Rough figures, taken from calculations and perturbed at random

formula; space group; system; functional; remark; result
diamond cubic Si; -; B_Si substitution next to a Mn_i interstitial; approximate HSE06; -; binding energy with the Fermi level at mid-gap 0.76 eV
diamond (C); -; O_C-S_C pair; approximate HSE06; O_C–S_C(0) has rearranged away from the named sites; charge transition level (+1/0) below the conduction band minimum 3.65 eV
wurtzite AlN; -; one Y atom in place of a host Al atom as a nearest neighbour of a vacancy left by a missing Al atom; approximate HSE06; "Y_Al–v_Al can rearrange into a lower defect; v_Al can rearrange into a lower defect"; binding energy with pair and constituents neutral 0.09 eV
bixbyite In2O3; -; C in place of one O atom next to F replacing an O atom; approximate HSE06; -; binding energy for C_O(+2) + F_O(+1) + 2 e⁻ → C_O–F_O(+1) 0.16 eV
4H-SiC; P63mc; Be occupying one Si site and the N-on-C substitution side by side; approximate HSE06; -; transition level above valence band (0/-1) 0.79 eV
α-quartz SiO2; P3221; S on O's site next to S on O's site; approximate HSE06; -; position of the +1/0 level above the VBM 2.35 eV
monoclinic ZrO2; P21/c; Ge_Zr-Mg_Zr pair; approximate HSE06; the host may rearrange around Ge_Zr–Mg_Zr(0); pair binding energy (Ge_Zr(0) + Mg_Zr(0) → Ge_Zr–Mg_Zr(0)) 0.75 eV
beta-Ga2O3; C2/m; nearest-neighbor pair of In in place of one Ga atom and a Hf atom occupying a Ga site; approximate HSE06; -; binding energy (positive if they attract) (Fermi level at the host's own trapped hole's level) -0.2 eV
antiferrodistortive SrTiO3; -; Mg on Ti's site next to Mg on Ti's site; approximate HSE06; "sensitive to the host's soft mode; the perfect host can distort, which the reference lacks; the host may rearrange around Mg_Ti–Mg_Ti(0); the host may rearrange around Mg_Ti(0)"; binding energy with the Fermi level at the host's own trapped hole's level 0.29 eV
crystalline InGaZnO4, with Ga and Zn ordered in rows; -; La_i with charge +3; approximate r2SCAN; In r2SCAN another form that isn't compact lies up to 0.5 eV below the one that the barrier counts from; rate-limiting migration barrier (along [0 1 0]) 2.05 eV
In0.5Ga0.5As, with In and Ga in alternate (001) planes (the real alloy is mostly random); -; Si on the Ga site paired with the Ga vacancy; approximate HSE06; "Si_Ga–v_Ga(-2) can rearrange into a lower defect; Si_Ga–v_Ga can rearrange into a lower defect"; transition level above valence band (-1/-2) 0.23 eV
CoSi2; Fm-3m; Ge substituting Co and migrating via a Co vacancy, fluorite-type; approximate r2SCAN; In r2SCAN the search met a form with two or more host atoms on other elements' sites, 1.7 eV under the path's top; diffusion barrier (in all three dimensions) 2.81 eV